Estimates from a network trained on simulations for materials that may not exist.

| crystal | method | result |
|---|---|---|
| SrBiO₃(011) on BaO(100), fit 2 | ML-r2SCAN+rVV10 with HSE06 band edges | E_v(SrBiO₃) - E_v(BaO) 0.48 eV |
| La₂Zr₂O₇(110) on tetragonal BaTiO₃(100) | ML-r2SCAN+rVV10 with HSE06 band edges | E_v(La₂Zr₂O₇) - E_v(BaTiO₃) -0.26 eV |
| Fm-3m SrF2(110) on Fd-3m ZnFe2O4(111) | ML-r2SCAN+rVV10 with HSE06 band edges | E_v(SrF₂) - E_v(ZnFe₂O₄) -3.49 eV |
| LaOCl(001) on RbTe₃(112) [I4/mcm], fit 3 | ML-r2SCAN+rVV10 with HSE06 band edges | E_v(LaOCl) - E_v(RbTe₃) -2.95 eV |
| NaBr(100) on CuAlS₂(101) | ML-r2SCAN+rVV10 with HSE06 band edges | E_v(NaBr) - E_v(CuAlS₂) -2.03 eV |
| Sc₂Se₃(001) on monoclinic BiVO₄(111̄) | ML-r2SCAN+rVV10 with HSE06 band edges | E_v(Sc₂Se₃) - E_v(BiVO₄) 2.10 eV |
| CaIr₂P₂(0001) on Ca₂SnO₄(010) | ML-r2SCAN+rVV10 with HSE06 band edges | E_v(CaIr₂P₂) - E_v(Ca₂SnO₄) 3.24 eV |
| Fd-3m Mg2GeO4(110) on Fm-3m AgCl(100) | ML-r2SCAN+rVV10 with HSE06 band edges | E_v(Mg₂GeO₄) - E_v(AgCl) -1.62 eV |
| FeSe₂(010) on BaNiF₆(101̄0) | ML-r2SCAN+rVV10 with HSE06 band edges | E_v(FeSe₂) - E_v(BaNiF₆) 3.00 eV |
| Pnma Sr2Si(010) on Fd-3m Ge(100) | ML-r2SCAN+rVV10 with HSE06 band edges | E_v(Sr₂Si) - E_v(Ge) -0.37 eV |
| NaI(100) on FeSi(100), fit 3 | ML-r2SCAN+rVV10 with HSE06 band edges | E_v(NaI) - E_v(FeSi) -1.82 eV |
| Cu₂ZnGeS₄(001) on BaSe(100) | ML-r2SCAN+rVV10 with HSE06 band edges | E_v(Cu₂ZnGeS₄) - E_v(BaSe) 0.40 eV |
| Ba₃SiO₅(112) on trigonal GeO₂(101̄1) | ML-r2SCAN+rVV10 with HSE06 band edges | E_v(Ba₃SiO₅) - E_v(GeO₂) 4.15 eV |
| AgBr(110) on Lu₂O₃(100) | ML-r2SCAN+rVV10 with HSE06 band edges | E_v(AgBr) - E_v(Lu₂O₃) 1.50 eV |
| P41212 TeO2(101) on Imm2 SrSi6N8(110) | ML-r2SCAN+rVV10 with HSE06 band edges | E_v(TeO₂) - E_v(SrSi₆N₈) -0.97 eV |
| Fm-3m ScN(100) on Pnma LaGaO3(110) | ML-r2SCAN+rVV10 with HSE06 band edges | E_v(ScN) - E_v(LaGaO₃) 2.97 eV |
| BP(110) on Ge(100) | ML-r2SCAN+rVV10 with HSE06 band edges | E_v(BP) - E_v(Ge) -0.86 eV |
| ZnGa₂O₄(110) on CsPbCl₃(110) | ML-r2SCAN+rVV10 with HSE06 band edges | E_v(ZnGa₂O₄) - E_v(CsPbCl₃) -2.74 eV |
| MgBr₂(0001) on CuGaS₂(101) | ML-r2SCAN+rVV10 with HSE06 band edges | E_v(MgBr₂) - E_v(CuGaS₂) -2.15 eV |
| Pm-3m BaZrO3(100) on Pm-3m CsPbCl3(110), fit 2 | ML-r2SCAN+rVV10 with HSE06 band edges | E_v(BaZrO₃) - E_v(CsPbCl₃) -1.95 eV |
| KLaTe₂(112̄0) on AlP(100) | ML-r2SCAN+rVV10 with HSE06 band edges | E_v(KLaTe₂) - E_v(AlP) 0.29 eV |
| Ca₄Sb₂O(001) on Ar(110) | ML-r2SCAN+rVV10 with HSE06 band edges | E_v(Ca₄Sb₂O) - E_v(Ar) 7.04 eV |
| Mg₃NF₃(100) on CuInSe₂(110) | ML-r2SCAN+rVV10 with HSE06 band edges | E_v(Mg₃NF₃) - E_v(CuInSe₂) -2.00 eV |
| ThCu₂P₂(0001) on KAuO₂(001) | ML-r2SCAN+rVV10 with HSE06 band edges | E_v(ThCu₂P₂) - E_v(KAuO₂) 0.46 eV |